## P6_3mc MgTe(10-10) on P6_3mc ZnO(11-20)
ML-r2SCAN+rVV10 with HSE06 band edges results
valence offset (film less substrate): 1.51 eV

## C2/c SrAl4O7(100) on Fd-3m Ge(111), coincidence cell 3
ML-r2SCAN+rVV10 with HSE06 band edges results
valence offset (film less substrate): -3.44 eV

## I-42d SiO2(001) on F-43m InSb(100)
ML-r2SCAN+rVV10 with HSE06 band edges results
valence offset (film less substrate): -4.51 eV

## R-3c IrF3(01-12) on I-42d GeO2(110)
ML-r2SCAN+rVV10 with HSE06 band edges results
valence offset (film less substrate): 2.57 eV

## R-3 BaSnF6(10-10) on Fd-3m La2Hf2O7(110)
ML-r2SCAN+rVV10 with HSE06 band edges results
valence offset (film less substrate): -3.86 eV

## P4/mbm KAlF4(001) on R-3m RbLaO2(10-11), coincidence cell 2
ML-r2SCAN+rVV10 with HSE06 band edges results
valence offset (film less substrate): -4.14 eV

## P4/mmm Ca3BN3(110) on P63/mmc BaAgSb(10-10)
ML-r2SCAN+rVV10 with HSE06 band edges results
valence offset (film less substrate): -0.77 eV

## R-3m Ba3V2O8(01-12) on Pca21 ZrO2(110)
ML-r2SCAN+rVV10 with HSE06 band edges results
valence offset (film less substrate): -0.50 eV

## P4_2/nmc HfO2(100) on Amm2 KNbO3(010)
ML-r2SCAN+rVV10 with HSE06 band edges results
valence offset (film less substrate): 0.31 eV

## R-3 MnTiO3(10-14) on P4/nmm SnO(001)
ML-r2SCAN+rVV10 with HSE06 band edges results
valence offset (film less substrate): -1.82 eV

## Cc Cu2SiSe3(010) on Pnma CaMnO3(010)
ML-r2SCAN+rVV10 with HSE06 band edges results
valence offset (film less substrate): 1.60 eV

## Pnnm FeSe2(010) on R-3m Ca2PI(10-14), coincidence cell 2
ML-r2SCAN+rVV10 with HSE06 band edges results
valence offset (film less substrate): 0.34 eV

## Ibam Ba2ZnBi2(011) on R-3c Al2O3(01-12), coincidence cell 2
ML-r2SCAN+rVV10 with HSE06 band edges results
valence offset (film less substrate): 4.86 eV

## F-43m BeS(110) on R-3c Cr2O3(01-12)
ML-r2SCAN+rVV10 with HSE06 band edges results
valence offset (film less substrate): 1.23 eV

## Cc Cu2GeS3(010) on I-42m Cu2CdGeSe4(001)
ML-r2SCAN+rVV10 with HSE06 band edges results
valence offset (film less substrate): -0.16 eV

## Fm-3m SrF2(111) on P-4m2 AlInAs2(001) [zincblende (100)]
ML-r2SCAN+rVV10 with HSE06 band edges results
valence offset (film less substrate): -5.59 eV

## R-3c LaAlO3(10-14) on P4_2/m PdS(100)
ML-r2SCAN+rVV10 with HSE06 band edges results
valence offset (film less substrate): -2.10 eV

## Fm-3m K2Se(110) on Ibam SiSe2(010)
ML-r2SCAN+rVV10 with HSE06 band edges results
valence offset (film less substrate): 1.38 eV

## F-43m GaP(110) on R-3m Bi2Se3(0001)
ML-r2SCAN+rVV10 with HSE06 band edges results
valence offset (film less substrate): 0.24 eV

## I-42d AgGaS2(101) on I4/mmm Ba2SnO4(001)
ML-r2SCAN+rVV10 with HSE06 band edges results
valence offset (film less substrate): 0.79 eV

## Pbcn MgNb2O6(100) on I41/a SrMoO4(001)
ML-r2SCAN+rVV10 with HSE06 band edges results
valence offset (film less substrate): 0.89 eV

## Fm-3m RbCl(110) on Fm-3m YN(100)
ML-r2SCAN+rVV10 with HSE06 band edges results
valence offset (film less substrate): -3.88 eV

## P63/mmc MoTe2(0001) on R3m InSe(0001), fit 2
ML-r2SCAN+rVV10 with HSE06 band edges results
valence offset (film less substrate): 0.52 eV

## Cmcm TlI(001) on F-43m InP(110)
ML-r2SCAN+rVV10 with HSE06 band edges results
valence offset (film less substrate): -0.75 eV

## Fm-3m CaS(100) on I-42d CuInSe2(101)
ML-r2SCAN+rVV10 with HSE06 band edges results
valence offset (film less substrate): -0.84 eV

## Pm-3m KZnF3(110) on I-43d Bi4Si3O12(110)
ML-r2SCAN+rVV10 with HSE06 band edges results
valence offset (film less substrate): -1.39 eV

## Pa-3 PtP2(100) on Fd-3m Ge(100)
ML-r2SCAN+rVV10 with HSE06 band edges results
valence offset (film less substrate): -0.79 eV

## P6_3/mmc Al5C3N(0001) on F-43m BeTe(110)
ML-r2SCAN+rVV10 with HSE06 band edges results
valence offset (film less substrate): 0.39 eV

## Fm-3m YN(100) on P4/nmm LaOBr(001)
ML-r2SCAN+rVV10 with HSE06 band edges results
valence offset (film less substrate): 3.95 eV

## I-42d CuAlS2(110) on Pmc2_1 InGaN2(110) [wurtzite (10-10)]
ML-r2SCAN+rVV10 with HSE06 band edges results
valence offset (film less substrate): 0.57 eV

## Fm-3m SrCl2(110) on P4_2/mnm MgF2(100)
ML-r2SCAN+rVV10 with HSE06 band edges results
valence offset (film less substrate): 3.21 eV

## I-42d MgSiAs2(110) on Pm-3m Ca3BiN(110)
ML-r2SCAN+rVV10 with HSE06 band edges results
valence offset (film less substrate): -1.39 eV